Machine-learning estimates for known or invented materials (not calculations)

Calculations on KNaBa7Ga12O24Te (R3m) with ML-DFT-r2SCAN yield a clamped-ion permittivity ε∞ computed with the r2SCAN functional of 3.68.